Estimates, from a fitted model

# ML-estimated ΔH_f [eV/atom]; ML-estimated atomic volume Ω [Å^3]
UThO5: -3.64, 15.05
Ga4Np2O11: -2.66, 12.27
U6O5: -2.41, 15.70
Th3Pr2Si6O21: -3.59, 13.16
Th3Li3P4Sb: -1.24, 21.5
UCs2Se4: -1.42, 36.3